{"compound": "GaSe", "space_group": "P63/mmc", "system": "Ru on Se's site", "method": "ML-HSE06", "remark": "further charges may be stable", "transition level above valence band (0/-1) [eV]": 0.75}
{"compound": "InSbO4", "space_group": "P21/c", "system": "Mg on In's site", "method": "ML-HSE06", "remark": "further charges may be stable", "transition level above valence band (0/-1) [eV]": 0.62}
{"compound": "NaDySe2", "space_group": "#166", "system": "substitutional arsenic impurity at the selenium site (AsSe)", "method": "ML-r2SCAN+rVV10 with HSE06 band edges", "remark": "further charges may be stable; 4f levels left out", "transition level above valence band (0/-1) [eV]": 0.89}
{"compound": "CuSCN", "space_group": "#160", "system": "interstitial hydrogen atom (H_i)", "method": "ML-r2SCAN with HSE06 band edges", "remark": "further charges may be stable", "transition level above valence band (0/-1) [eV]": 1.06}